Machine-learning estimates for known or invented materials (not simulated directly)

AgCd2TlS4 (Cm), temp. 300 K by ML-r²SCAN+rVV10 → isotopically pure lattice thermal conductivity 0.93 W/(m K)
Fr2LiCoF6 (C2/m), temp. 300 K by ML-r²SCAN+U → isotopically pure lattice thermal conductivity 0.97 W/(m K)
PdPtSe2 (P4_2/m), temperature: 300 by ML-r2SCAN meta-GGA → mean lattice thermal conductivity with one isotope of each element at 300 K by the Boltzmann equation in r2SCAN 13.3 W/(m K)
CsGa4S5 (Pnnm), temperature: 300 by ML-r²SCAN+rVV10 → mean lattice thermal conductivity with one isotope of each element at 300 K by the Boltzmann equation in r2SCAN 2.08 W/(m K)
ZnMn2F6 (P4_2/mnm), temp. 300 K by ML-r²SCAN+U → isotopically pure lattice thermal conductivity 5.7 W/(m K)
AgAuGaRhSe4 (I-4), temperature: 300 by ML-r2SCAN meta-GGA → mean lattice thermal conductivity with one isotope of each element at 300 K by the Boltzmann equation in r2SCAN 0.46 W/(m K)
Cr2O3 (C2/m), temp. 300 K by ML-r2SCAN meta-GGA → isotopically pure lattice thermal conductivity 35 W/(m K)
YTlGe4Te8P2 (P-1) by ML-r2SCAN meta-GGA → mean lattice thermal conductivity with one isotope of each element at 300 K by the Boltzmann equation in r2SCAN 0.36 W/(m K)
Cu2HgGeTe3S (Cm), temp. 300 K by ML-r²SCAN+rVV10 → isotopically pure lattice thermal conductivity 1.58 W/(m K)
Sr2ZrO4 (P4322) by ML-r2SCAN meta-GGA → mean lattice thermal conductivity with one isotope of each element at 300 K by the Boltzmann equation in r2SCAN 3.6 W/(m K)
Li5PCl2 (R-3m), temp. 300 K by ML-r2SCAN meta-GGA → isotopically pure lattice thermal conductivity 1.76 W/(m K)
Ce6As3PN4 (C2/m), at 300 K by ML-r2SCAN meta-GGA → isotopically pure lattice thermal conductivity 5.8 W/(m K)
Zn3PoO6 (R3), at 300 K by ML-r2SCAN meta-GGA → isotopically pure lattice thermal conductivity 3.3 W/(m K)
Ca2SnS4 (Cmmm), temp. 300 K by ML-r2SCAN meta-GGA → isotopically pure lattice thermal conductivity 6.4 W/(m K)
SmZr2TlSe5S (R-3m), temp. 300 K by ML-r²SCAN+rVV10 → isotopically pure lattice thermal conductivity 1.22 W/(m K)
Tl3TaSe4 (I-43m), at 300 K by ML-r²SCAN+rVV10 → isotopically pure lattice thermal conductivity 0.36 W/(m K)
Tl(BF4)F (P-1), temp. 300 K by ML-r2SCAN meta-GGA → isotopically pure lattice thermal conductivity 0.65 W/(m K)
MgInAlTeSe3 (P1), temp. 300 K by ML-r²SCAN+rVV10 → isotopically pure lattice thermal conductivity 5.0 W/(m K)
H16C6N18O3 (R-3), at 300 K by ML-r2SCAN meta-GGA → isotopically pure lattice thermal conductivity 1.78 W/(m K)
VHg2AsO7 (C2/m), temp. 300 K by ML-r2SCAN meta-GGA → isotopically pure lattice thermal conductivity 1.48 W/(m K)
RhTe6I3 (R-3c), temp. 300 K by ML-r²SCAN+rVV10 → isotopically pure lattice thermal conductivity 0.89 W/(m K)
Zn2Co3AlS8 (P-43m), at 300 K by ML-r2SCAN meta-GGA → isotopically pure lattice thermal conductivity 23.2 W/(m K)
Na2Se (Fm-3m), temp. 300 K by ML-r²SCAN+rVV10 → isotopically pure lattice thermal conductivity 5.6 W/(m K)
Bi4As4O11S (P-1), temp. 300 K by ML-r2SCAN meta-GGA → isotopically pure lattice thermal conductivity 1.16 W/(m K)
Cs21Sc7HgSe22 (I-42m), temp. 300 K by ML-r²SCAN+rVV10 → isotopically pure lattice thermal conductivity 0.281 W/(m K)
LiMg6Ga5P4N16 (I-4), temp. 300 K by ML-r2SCAN meta-GGA → isotopically pure lattice thermal conductivity 33 W/(m K)
Cr3GaO6 (Pnma), temp. 300 K by ML-r²SCAN+U → isotopically pure lattice thermal conductivity 20.2 W/(m K)
K3NaIrO4 (C2/c), temp. 300 K by ML-r2SCAN meta-GGA → isotopically pure lattice thermal conductivity 1.55 W/(m K)
NaSbO3 (R-3), temperature: 300 by ML-r2SCAN meta-GGA → mean lattice thermal conductivity with one isotope of each element at 300 K by the Boltzmann equation in r2SCAN 9.0 W/(m K)
CsAg2VSe3S (C2), temperature: 300 by ML-r²SCAN+rVV10 → mean lattice thermal conductivity with one isotope of each element at 300 K by the Boltzmann equation in r2SCAN 0.41 W/(m K)
FrCeTe2 (R-3m), temperature: 300 by ML-r²SCAN+rVV10 → mean lattice thermal conductivity with one isotope of each element at 300 K by the Boltzmann equation in r2SCAN 2.12 W/(m K)
CuBS2 (C2), temperature: 300 by ML-r²SCAN+rVV10 → mean lattice thermal conductivity with one isotope of each element at 300 K by the Boltzmann equation in r2SCAN 7.8 W/(m K)